# Approximate values from a learned model

With ML-r²SCAN, we obtain for the (511) surface of LaAcCu4C2 in Cm a specific surface energy of 1.04 J/m².
With ML-r²SCAN, we obtain for a neutral O vacancy in rhombohedral ScAm6O12 in #148 (O-rich growth conditions) a ΔEf of 3.46 eV.
With ML-r²SCAN, we obtain for crystalline TaW on amorphous Al2O3 (remark: a learned potential made the glass) an unrelaxed work of separation of 3.03 J/m².
With ML-r²SCAN, we obtain for amorphous Al75Sc14Si11 oxide (remark: a learned potential made the glass) an estimated band gap including tail states of 4.27 eV.
Calculations on B in an interstitial position in monoclinic Hg5Zn7S12 in #5 with an ML model of the study of a defect (r2SCAN, against HSE06's band edges) (remark: further charges may be stable) yield a ΔEf of the defect at midgap under optimal growth conditions for its formation of 1.71 eV.
With ML-r²SCAN, we obtain for tetragonal Ti4MoAu3 in #123 a ΔHf of -0.35 eV atom⁻¹.
Calculations on β-Al1.5Ga0.5O3/β-Ga2O3 on β-AlIn0.25Ga0.75O3(001) with an ML model of a dielectric-dependent hybrid + SOC (remark: this method failed a lab check) yield a valence-band offset (first layer minus the second layer) of -0.26 eV.
With ML-r²SCAN, we obtain for Ti2Co2Ir2InAl in P-4m2 a ΔHf of -0.68 eV atom⁻¹.
Calculations on an amorphous SiO2–HfO2 dielectric stack incorporating a layer of V–Po–O with cation fractions of 75% V and 25% Po with ML-r²SCAN (remark: a learned potential made the glass; this method failed a lab check; the HfO2 is largely crystalline) yield a shift in threshold voltage of -0.601 V.
With ML-r2SCAN+rVV10, we obtain for orthorhombic C2H2O4Sr in #19 an electron effective mass of 5.1 m_e.
Calculations on the (100) facet of orthorhombic SrTiO3 (strontium titanate) in #38 (from the bulk band edges) with ML-HSE yield an ionization potential of 6.02 eV.
Calculations on Y5Ge6 in Cmmm with ML-HSE yield an estimated VBM–CBM gap of 0.00 eV.
With an ML model of the study of adsorption in HSE06+D4 (starting from r2SCAN's structures), we obtain for the (001) facet of monoclinic SrYCuS3 in #11 an oxygen adsorption energy E_ads at the HSE06-D4 level of 1.43 eV.
Calculations on trigonal Mg2SiO3(OH)2 in #157 with ML-r²SCAN yield an electron effective mass of 0.49 m_e.
With ML-r2SCAN+rVV10, we obtain for amorphous Si72B15P7La6 oxide (remark: a learned potential made the glass) a formation energy relative to the pure elements of -2.92 eV atom⁻¹.
With ML-r2SCAN+rVV10 with HSE06 band edges, we obtain for Sm at the Ag position in tetragonal AgIn2AsS2 in #119 (remark: further charges may be stable; 4f levels left out) a transition level ε(+1/0) measured from the VBM of 0.78 eV.
Calculations on amorphous aluminum titanium strontium oxide (Ti/(Al+Ti+Sr) = 0.43, Sr/(Al+Ti+Sr) = 0.07) with ML-r2SCAN with HSE06's shift (remark: a learned potential made the glass; this method failed a lab check) yield an estimated Tauc optical gap of 4.31 eV.
Calculations on the (111) facet of cubic Li6NBr3 in #225 with ML-r²SCAN yield an ionization potential of 4.46 eV.
With ML-r2SCAN+rVV10, we obtain for BaHCl(001) on a HgF2(110) substrate (remark: this method failed a lab check) a W_sep of 0.82 J/m².
With ML-r2SCAN+rVV10, we obtain for the Pt3Sn(111)/Ni2B(112) interface (remark: this method failed a lab check) a W_sep of 3.52 J/m².
With ML-r²SCAN, we obtain for rhombohedral Al9Ga2SiC4N2 in #160 a bulk modulus K of 142 GPa.
Calculations on Ba2In2F7 in P-1 with ML-r2SCAN+U yield a ΔHf of -3.26 eV atom⁻¹.
Calculations on a stack of two Sb2OS2 monolayers with ML-r2SCAN+rVV10 (remark: this method failed a lab check) yield a work of separation W_sep of 0.345 J/m².
With ML-HSE, we obtain for hexagonal Y3Lu2N5 in #187 an estimated VBM–CBM gap of 0.98 eV.
With ML-r²SCAN, we obtain for the (0001) surface of Zn3CuPtC3 in R-3m a work function of 4.58 eV.
With ML-HSE, we obtain for orthorhombic KBaSnOF9 in #44 an electronic dielectric constant of 2.03.
With ML-r2SCAN with HSE06 band edges, we obtain for IrSn on O-terminated diamond(001) (remark: this method failed a lab check) a ΦBn of 3.18 eV.
With ML-HSE, we obtain for LiRa2AtO6 in Fm-3m an estimated VBM–CBM gap of 2.23 eV.
With ML-r²SCAN, we obtain for triclinic Ca2ZrFeO6 in #1 (remark: without LO-TO splitting) a highest optical phonon frequency at Γ of 717 1/cm.
Calculations on hexagonal Sr21B6P20 in #182 with ML-r²SCAN yield a bulk modulus K of 46.6 GPa.
Calculations on amorphous Si57Y22Sr21 oxynitride with 36% N with ML-r²SCAN (remark: a learned potential made the glass) yield an energy of formation (E_form) of -2.51 eV atom⁻¹.
Calculations on monoclinic Na2AgPS4 in #4 with ML-r²SCAN yield an effective mass (holes) of 1.39 m_e.